Predictions of a model fitted to DFT for real and hypothetical materials.

We ran ML-r2SCAN on a film of LaNi3 on Ge(001) and found that its areal energy density of the interface is -0.93 J/m2.
When a film of Ni on 3C-SiC(110) is calculated with ML-r2SCAN, the areal energy density of the interface is 1.66 J/m2.
When a film of VPt2 on InAlAs2(001) is calculated with ML-r2SCAN, the areal energy density of the interface is 0.74 J/m2.
We ran ML-r2SCAN on PdTe2 on 6H-SiC(000-1) and found that its areal energy density of the interface is 1.18 J/m2.